Machine-learning estimates, not calculations

* SiC (P63mc), Fe migration by the vacancy mechanism, 4H, on C's site, paired with a vacancy of C, charge -2: surrogate r2SCAN rate-limiting migration barrier 4.13 eV